# Values estimated by a neural network (not first-principles results)

[ML-DFT (r2SCAN)] LaNi3As2 [C2/m, #12]: compression modulus = 125 GPa
[ML-r2SCAN with HSE06 band edges] LuMg2B7S14 [C2/c, #15], nickel incorporated on the magnesium sublattice (remark: further charges may be stable): transition level ε(0/1−) measured from the VBM = 2.41 eV
[ML-r2SCAN+rVV10] CuInP2Se6 (copper indium selenophosphate) [R-3, #148]: estimated bandgap = 1.03 eV
[ML-DFT (r2SCAN)] amorphous Cu39Y29Si21Hf11 oxide (remark: a learned potential made the glass): total dielectric constant (electronic + ionic) = 13.7